Learned estimates of DFT results for known or invented materials (not calculations).

ML-r2SCAN with hybrid band edges gives amorphous Al0.8Mg0.2O1.2N0.13 on GaN (remark: a learned potential made the glass; this method failed a lab check) a conduction-band offset ΔE$_{c}$ (Al$_{0.8}$Mg$_{0.2}$O$_{1.2}$N$_{0.13}$ minus GaN) of 2.08 eV. ML-r2SCAN+rVV10 gives the Ga(010)–YOF(0001) interface (remark: this method failed a lab check) an ideal work of separation (W$_{sep}$) of 0.29 J m⁻². ML-r2SCAN+rVV10 with HSE06 band edges gives Fd-3m LaMg2(110) on Fm-3m SrF2(111) (remark: this method failed a lab check) a φ$_{Bn}$ of 1.66 eV. ML-r2SCAN meta-GGA gives the (103) surface of tetragonal Mg$_{3}$ZnBa in I4mm, No. 107 a γ$_{surf}$ of 0.66 J m⁻².